Estimates, from a fitted model

For each compound: ML-estimated lattice thermal conductivity [W/(m K)]; ML-estimated melting point [kelvin]; ML-estimated highest zone-centre phonon frequency [cm⁻¹]
BaLaAgTe₃: 1.0 1433 143
GaCuSO: 4.7 1397 635
TiRhBi: 10 1519 219
Pr₀.₉Fe₄P₀.₂₅Sb₁₁.₇₅: 1.3 1190 276
Ca₂SiS₄: 2.8 1597 536
CeCuSe₄: 1.6 1190 247
Sr₀.₉₇Sn₀.₀₃S: 6.6 2406 206
H₃Br₂N₆: 1.8 294 3537
Ge₀.₉₉V₀.₀₂Te₀.₂Se₀.₈: 1.0 842 208
LuPtSn [F4̄3m]: 4.7 1898 177
BiCuTe₂: 0.9 879 153
LiAs₂: 2.3 891 351
OSb4Cs7: 0.36 818 290
Pb₀.₄₈Sn₀.₅₂Se: 0.9 1172 68.3
TaSe₁.₉₁Te₀.₀₉: 4.4 1600 278
CuSb₆Rh: 2.4 896 214
HoInFe: 4.3 1349 218
LuNi₀.₉Rh₀.₁As: 3.5 1688 245
SrEr₃Be₂Sb₅: 1.7 1597 357
LiCaP: 4.0 1635 398
FeIn3: 1.9 954 248
MgNd₄Fe: 1.3 916 193
CsBaBi: 0.62 1129 112
Nb₀.₉₃Hf₀.₀₇As: 16 2099 286